- ScDy₅S₆ (space group #12): ML-r2SCAN width of the hyperbolic frequency range 0.000 eV
- RhAg₃F₆ (space group #14): ML-r2SCAN estimated volumetric deformation potential of the energy gap -0.16 eV
- Sn₄V₂Ca₆NaO₁₉ (space group #2): ML-r2SCAN frequency of the uppermost LO branch as q → 0 786 cm-1
- Sr₈GeSb₃Au₄S₄ (space group #38): ML-r2SCAN mean acoustic wave velocity 2.29 km/s
- GaK₄CsO₄ (space group #61): ML-r2SCAN electron density-of-states effective mass 0.42 m0
- Cr₅N₆ (space group #193): ML-r2SCAN imaginary part of the dielectric function at 633 nm 20.6
- La₅Si₂P₂ (space group #64): ML-r²SCAN+rVV10 K 63 GPa
- RuNiNbB₂ (space group #44): ML-r2SCAN volume 10.5 A^3/atom
- ZrHfSbP (space group #44): ML-r2SCAN volume-normalized absorption cross section of a small nanosphere in water (400–700 nm) 12.3 μm²/μm³
- HfSMo₁₄ (space group #65): ML-r2SCAN E_coh 5.55 eV per atom
- Hf₄GeC₂As (space group #191): ML-r2SCAN intensity reflection coefficient at 633 nm 53.1 %
- Cu2TiIn (space group Fm-3m): ML-r2SCAN wavelength at the reflectance minimum 509 nm
- amorphous Si63Al37 oxynitride with 11% N: ML-r²SCAN+rVV10 (remark: a learned potential made the glass) mean bond length ⟨d⟩ 1.700 Å
- Fe3Sn (space group Pmmn): ML-r2SCAN lowest of the three principal unscreened plasma energies 4.80 eV
- Ga₅AgSe₄S₄ (space group #111): ML-r²SCAN+rVV10 hole effective mass m_h* in the (001) plane 0.85 m0
- WSn₂Cr₂F₁₃ (space group #17): ML-r²SCAN+U v_t 1.89 km/s
- Cu₆Al₄Mn₃HfY₁₂ (space group #186): ML-r2SCAN ε_2^inter(2 eV) 17.1
- Cs2NaCr3F12 (space group R-3m): ML-r²SCAN+U saturation magnetic polarisation J_s 0.297 T
- Y₅BiTe₂Ir₂O₂ (space group #29): ML-r²SCAN+rVV10 ε_2^inter(1.5 eV) 6.14
- UGe8Ag4 (space group I4/mmm): ML-r2SCAN magnetization M 0.000 μB per atom
- Cr₂V₉HfTe₆Se₁₂ (space group #162): ML-SCAN absolute DOS spin polarization at E_F 47.1 %
- Al₄PtBa₃ (space group #59): ML-r2SCAN electronic density of states at the Fermi level N(E_F) 0.416 per eV per atom
- Pd8Si2Au (space group C2/m): ML-r2SCAN lowest plasma frequency ω_p 4.29 eV
- C₁₀H₁₈Se₂ (space group #4): ML-r²SCAN + SOC magnitude of the valence-band spin splitting 6.15 meV